{"compound": "Ca2MnSi5Ni3", "space_group": "Ibam", "method": "ML-r2SCAN meta-GGA", "ε2 at 1.25 eV excluding the intraband (Drude) term": 26.2}
{"compound": "SrZn3Ga", "space_group": "I-4m2", "method": "ML-r2SCAN meta-GGA", "ε2 at 1.25 eV excluding the intraband (Drude) term": 23.3}
{"compound": "YMg2GeP", "space_group": "I4mm", "method": "ML-r2SCAN meta-GGA", "ε2 at 1.25 eV excluding the intraband (Drude) term": 12.3}
{"compound": "CaLa5Ba6", "space_group": "Immm", "method": "ML-r2SCAN meta-GGA", "ε2 at 1.25 eV excluding the intraband (Drude) term": 27.6}